{"formula": "CaLu2Pd2", "sg": "P4/mbm, No. 127", "xc": "ML-DFT (r2SCAN)", "imaginary dielectric function ε2 (interband only) at 1 eV": 36.1}
{"formula": "PbPd2Y2", "sg": "P3, No. 143", "xc": "ML-DFT (r2SCAN)", "imaginary dielectric function ε2 (interband only) at 1 eV": 35.2}
{"formula": "I2Pa", "sg": "I4/mmm, No. 139", "xc": "ML-r2SCAN+rVV10", "imaginary dielectric function ε2 (interband only) at 1 eV": 7.0}
{"formula": "BRh2Zn", "sg": "Cmcm, No. 63", "xc": "ML-DFT (r2SCAN)", "imaginary dielectric function ε2 (interband only) at 1 eV": 21.4}
{"formula": "Ca2Pd6Rh", "sg": "P-3m1, No. 164", "xc": "ML-DFT (r2SCAN)", "imaginary dielectric function ε2 (interband only) at 1 eV": 43.4}
{"formula": "AuDyPt4", "sg": "Cmcm, No. 63", "xc": "ML-DFT (r2SCAN)", "imaginary dielectric function ε2 (interband only) at 1 eV": 42.3}
{"formula": "Cr2Mg2TiZn12", "sg": "F-43m, No. 216", "xc": "ML-DFT (r2SCAN)", "imaginary dielectric function ε2 (interband only) at 1 eV": 48.3}
{"formula": "La3Ni4P4", "sg": "P3", "xc": "ML-r2SCAN+rVV10", "imaginary dielectric function ε2 (interband only) at 1 eV": 22.5}
{"formula": "Ru5Si4Zn", "sg": "P4/mmm, No. 123", "xc": "ML-DFT (r2SCAN)", "imaginary dielectric function ε2 (interband only) at 1 eV": 12.1}
{"formula": "Hf3InTi", "sg": "Cmcm, No. 63", "xc": "ML-DFT (r2SCAN)", "imaginary dielectric function ε2 (interband only) at 1 eV": 41.2}
{"formula": "AsPt5Zn2", "sg": "I4/mmm, No. 139", "xc": "ML-DFT (r2SCAN)", "imaginary dielectric function ε2 (interband only) at 1 eV": 38.8}
{"formula": "As20Pd3Rh2Sb25", "sg": "P-4m2, No. 115", "xc": "ML-DFT (r2SCAN)", "imaginary dielectric function ε2 (interband only) at 1 eV": 45.3}